{"formula": "P63/mmc LaSeF(0001) on R-3m B6P(10-11)", "xc": "ML-r²SCAN+rVV10", "remark": "this method failed a lab check", "ideal work of separation [J m⁻²]": 1.2}
{"formula": "P6/mmm NbAu2(10-10) on Fm-3m Mg2Si(111)", "xc": "ML-r²SCAN+rVV10", "remark": "this method failed a lab check", "ideal work of separation [J m⁻²]": 2.5}
{"formula": "film of hexagonal Ru2B3(10-10) on ε-Cu15Si4(100)", "xc": "ML-r²SCAN+rVV10", "remark": "this method failed a lab check", "ideal work of separation [J m⁻²]": 3.3}
{"formula": "film of cubic CdF2(110) on cubic AlP(111)A, fit 2", "xc": "ML-r²SCAN+rVV10", "remark": "this method failed a lab check", "ideal work of separation [J m⁻²]": 2.3}
{"formula": "film of tetragonal CuAu(110) on tetragonal AlInP2(100) [zincblende (110)]", "xc": "ML-r²SCAN+rVV10", "remark": "this method failed a lab check", "ideal work of separation [J m⁻²]": 1.7}
{"formula": "Fm-3m YN(100) on Pnnm FeSe2(101)", "xc": "ML-r²SCAN+rVV10", "remark": "this method failed a lab check", "ideal work of separation [J m⁻²]": 0.7}
{"formula": "film of cubic Ir(111) on rhombohedral SmSI(0001)", "xc": "ML-r²SCAN+rVV10", "remark": "this method failed a lab check", "ideal work of separation [J m⁻²]": 0.4}
{"formula": "film of cubic AlP(110) on cubic YB6(110)", "xc": "ML-r²SCAN+rVV10", "remark": "this method failed a lab check", "ideal work of separation [J m⁻²]": 1.9}
{"formula": "film of orthorhombic ThS2(011) on orthorhombic BaSiO3(001)", "xc": "ML-r²SCAN+rVV10", "remark": "this method failed a lab check", "ideal work of separation [J m⁻²]": 0.8}
{"formula": "film of fcc Pd(100) on fcc Au(111)", "xc": "ML-r²SCAN+rVV10", "remark": "this method failed a lab check", "ideal work of separation [J m⁻²]": 3.1}
{"formula": "film of orthorhombic CaCl2(100) on hexagonal Ru(0001)", "xc": "ML-r²SCAN+rVV10", "remark": "this method failed a lab check", "ideal work of separation [J m⁻²]": 0.9}
{"formula": "film of orthorhombic Pt2Ge3(100) on rhombohedral MoS2(0001)", "xc": "ML-r²SCAN+rVV10", "remark": "this method failed a lab check", "ideal work of separation [J m⁻²]": 0.7}
{"formula": "film of rhombohedral KNdS2(10-14) on trigonal Ge2Sb2Te5(0001)", "xc": "ML-r²SCAN+rVV10", "remark": "this method failed a lab check", "ideal work of separation [J m⁻²]": 0.3}
{"formula": "P-6m2 NbN(10-10) on Fd-3m Ge(110)", "xc": "ML-r²SCAN+rVV10", "remark": "this method failed a lab check", "ideal work of separation [J m⁻²]": 1.2}
{"formula": "film of rhombohedral Bi2Te3(0001) on orthorhombic Si2N2O(010)", "xc": "ML-r²SCAN+rVV10", "remark": "this method failed a lab check", "ideal work of separation [J m⁻²]": 0.4}
{"formula": "Im-3m W(110) on Cmcm Sr3Sn2O7(100)", "xc": "ML-r²SCAN+rVV10", "remark": "this method failed a lab check", "ideal work of separation [J m⁻²]": 1.2}
{"formula": "film of rhombohedral La2GeI2(0001) on CsCl-type TbZn(110), fit 2", "xc": "ML-r²SCAN+rVV10", "remark": "this method failed a lab check", "ideal work of separation [J m⁻²]": 0.7}
{"formula": "film of tetragonal BaO2(001) on cubic BaSnO3(100), fit 3", "xc": "ML-r²SCAN+rVV10", "remark": "this method failed a lab check", "ideal work of separation [J m⁻²]": 1.0}
{"formula": "film of hexagonal Ti2InN(0001) on tetragonal CuGaSe2(110)", "xc": "ML-r²SCAN+rVV10", "remark": "this method failed a lab check", "ideal work of separation [J m⁻²]": 2.9}
{"formula": "film of rock-salt NdN(100) on loellingite FeAs2(101)", "xc": "ML-r²SCAN+rVV10", "remark": "this method failed a lab check", "ideal work of separation [J m⁻²]": 1.5}
{"formula": "film of cubic GaSb(110) on orthorhombic ZnSiN2(120)", "xc": "ML-r²SCAN+rVV10", "remark": "this method failed a lab check", "ideal work of separation [J m⁻²]": 1.1}
{"formula": "film of cubic Si(111) on orthorhombic YF3(010)", "xc": "ML-r²SCAN+rVV10", "remark": "this method failed a lab check", "ideal work of separation [J m⁻²]": 0.6}
{"formula": "film of cubic V3Sb(100) on cubic Rb2S(111)", "xc": "ML-r²SCAN+rVV10", "remark": "this method failed a lab check", "ideal work of separation [J m⁻²]": 0.8}
{"formula": "Fm-3m Na2Te(110) on P42/mnm TaO2(100)", "xc": "ML-r²SCAN+rVV10", "remark": "this method failed a lab check", "ideal work of separation [J m⁻²]": 0.8}